compound & symmetry & functional & bulk modulus [GPa] \\
\hline
rhombohedral As1 La2 N1 & R$\bar{3}$m & ML-r2SCAN+rVV10 & 88 \\